These calculated values have been blurred a little, so none is exact

monoclinic HfO2 in P21/c, single O vacancy directly beside an empty Hf lattice site
functional: approximate HSE06
remark: the host may rearrange around v_Hf–v_O(0)
ε(0/-2) − E_V: 1.63 eV

bulk hexagonal BN, N-on-B substitution immediately neighbouring Mg occupying one B site
functional: approximate HSE06
remark: Mg_B–N_B(-2) has rearranged away from the named sites; some electrons of Mg_B–N_B(-2) may be the host's own; the host may rearrange around Mg_B–N_B(-2); the host may rearrange around N_B(-1)
complex binding energy for total charge -2: 0.84 eV

zircon, ZrSiO4, empty O lattice site as a nearest neighbour of a vacancy left by a missing Zr atom
functional: approximate HSE06
remark: the host may rearrange around v_O–v_Zr(+2); v_O–v_Zr(+2) may not be converged
E(+2/0) − E_VBM: 1.4 eV

bulk 2H-MoS2, nearest-neighbor pair of a Mo vacancy and an O atom occupying a S site
functional: approximate HSE06
complex binding energy, O_S(0) + v_Mo(-2) → O_S–v_Mo(-2): 0.71 eV

Al2O3 in C2/m, yttrium migration by the vacancy mechanism, θ-phase, on Al's site, paired with a vacancy of Al, charge -3
functional: approximate r2SCAN
diffusion barrier (along [0 1 0]): 3.59 eV

SnO2, Zr_Sn + V_Sn complex in the -4 charge state, rutile
functional: approximate HSE06
hopping barrier for long-range diffusion (in all three dimensions): 3.73 eV

WSe2 in P63/mmc, interstitial Ge diffusion, bulk 2H, charge +2
functional: approximate r2SCAN
remark: r2SCAN's barrier changed by -0.14 eV from the smaller supercell to the larger, so it may not be converged in the cell's size
rate-limiting migration barrier (within the (0 0 1) plane): 0.98 eV

zinc-blende GaAs, 1NN complex of the Cu_Ga substitutional defect with a single As atom replacing Ga
functional: approximate HSE06
binding energy (positive if they attract) (As_Ga(+1) + Cu_Ga(-1) → As_Ga–Cu_Ga(0)): 1.37 eV

CuAu-type InGaAs2, nearest-neighbor pair of tellurium on the arsenic site and substitutional tin on the indium sublattice, an ordered alloy
functional: approximate HSE06
stabilization energy of the pair in Sn_In(+1) + Te_As(+1) → Sn_In–Te_As(+2): 0.09 eV

quartz-type GeO2, N_O-V_O complex
functional: approximate HSE06
remark: N_O–v_O(-1) has rearranged away from the named sites
binding energy (positive if they attract) (N_O(-1) + v_O(0) → N_O–v_O(-1)): 0.85 eV

zinc-blende InP in F-43m, arsenic at an indium site
functional: approximate HSE06
+1/0 thermodynamic level (from VBM): 1.17 eV

rhombohedral LaAlO3 in R-3c, vacancy on the lanthanum site paired with a hydrogen atom at an interstitial site
functional: approximate HSE06
remark: the host may rearrange around v_La–H_i(0)
energy lowering upon pairing, v_La(-1) + H_i(+1) → v_La–H_i(0): 1.59 eV

Ru, Ru-site Zr with an adjacent Ru vacancy, hcp
functional: approximate r2SCAN
migration barrier (in all three dimensions): 2.92 eV

wurtzite AlN, Ge on Al's site next to Hf on Al's site
functional: approximate HSE06
E(0/-1) − E_VBM: 4.64 eV

4H-SiC in P63mc, Si on C's site next to interstitial N
functional: approximate HSE06
remark: Si_C–N_i can rearrange into a lower defect
ε(+1/-1) above the valence band maximum: 2.36 eV

germanium, first-neighbour pair formed by a single Sn atom replacing Ge and Sn at a site normally held by Ge
functional: approximate HSE06
binding energy (positive if they attract) (Sn_Ge(0) + Sn_Ge(0) → Sn_Ge–Sn_Ge(0)): -0.17 eV

wurtzite ZnO, vacancy-assisted Na on Zn sites (with V_Zn) carrying total charge -3
functional: approximate r2SCAN
remark: The guest and the vacancy have formal charges of one sign, so they may repel, and be kept together only by the definition
hopping barrier for long-range diffusion (within the (0 0 1) plane): 1.44 eV

bixbyite Sc2O3, complex of N in place of one O atom and Si at a Sc site
functional: approximate HSE06
fixed-charge binding energy (q = +1): 0.35 eV

diamond, first-neighbour pair formed by substitutional B on the C site and N at a site normally held by C
functional: approximate HSE06
fixed-charge binding energy for B_C(-1) + N_C(0) → B_C–N_C(-1): 0.52 eV

Si in Fd-3m, In interstitial with charge +1, diamond-cubic
functional: approximate r2SCAN
kinetic barrier to long-range diffusion (in all three dimensions): 1.09 eV

α-quartz SiO2, C on Si's site next to a vacancy of O
functional: approximate HSE06
remark: C_Si–v_O(0) may not be converged; C_Si–v_O(0) has rearranged away from the named sites
ε(0/-1) − E_V: 6.45 eV

hexagonal GaN, Mn on Ga's site next to interstitial Li
functional: approximate HSE06
binding energy (Fermi level at the valence band's top): -0.85 eV

monoclinic ZrO2, Zr vacancy
functional: approximate HSE06
remark: the host may rearrange around v_Zr(0); the host may rearrange around v_Zr(-1); v_Zr can rearrange into a lower defect
energy of the 0/-1 transition above the valence band top: 1.58 eV

HfSiO4 in I41/amd, phosphorus substituting for silicon paired with the silicon vacancy
functional: approximate HSE06
remark: P_Si–v_Si(+1) can rearrange into a lower defect; P_Si–v_Si can rearrange into a lower defect; v_Si(0) can rearrange into a lower defect; v_Si can rearrange into a lower defect
pair binding energy (P_Si(+1) + v_Si(0) → P_Si–v_Si(+1)): 0.41 eV

bixbyite In2O3, W at a site normally held by In in the first coordination shell of a vacancy left by a missing In atom
functional: approximate HSE06
fixed-charge binding energy (q = 0): 3.97 eV

Hf0.5Zr0.5O2 in hafnia's polar orthorhombic form, with Hf and Zr in alternate (001) planes, single Y atom replacing Hf adjacent to a single La atom replacing Hf
functional: approximate HSE06
remark: the host may rearrange around La_Hf–Y_Hf(+1)
transition level for +1/0 relative to the VBM: 0.89 eV

wurtzite BeO, B_Be substitutional defect adjacent to a vacancy left by a missing O atom
functional: approximate HSE06
remark: B_Be–v_O(-3) can rearrange into a lower defect; B_Be–v_O can rearrange into a lower defect
E_C − ε(-1/-3): 1.66 eV

rock-salt TiN, interstitial F atoms
functional: approximate r2SCAN
kinetic barrier to long-range diffusion (in all three dimensions): 0.96 eV

rutile (TiO2), fluorine on the oxygen site beside aluminum substituting for titanium
functional: approximate HSE06
remark: sensitive to the host's soft mode
reaction energy gain for Al_Ti(0) + F_O(+1) → Al_Ti–F_O(+1): 0.11 eV

YF3 in Pnma, Ge in interstitial configuration carrying total charge 0, orthorhombic
functional: approximate r2SCAN
migration barrier (along [0 1 0]): 0.59 eV

monoclinic Ga2O3, Fe_Ga substitutional defect immediately neighbouring S on the O sublattice
functional: approximate HSE06
remark: Fe_Ga–S_O(+6) may not be converged; the host may rearrange around Fe_Ga–S_O(+6); S_O(+4) may not be converged; the host may rearrange around S_O(+4)
energy lowering upon pairing, Fe_Ga(+1) + S_O(+4) + h⁺ → Fe_Ga–S_O(+6): 0 eV

zinc-blende GaP in F-43m, complex of S substituting for P and a vacancy on the P site
functional: approximate HSE06
remark: S_P–v_P(-1) can rearrange into a lower defect; the host may rearrange around S_P–v_P(-1); S_P–v_P can rearrange into a lower defect; v_P can rearrange into a lower defect
binding energy of the complex formed via S_P(+1) + v_P(-2) → S_P–v_P(-1): 1.04 eV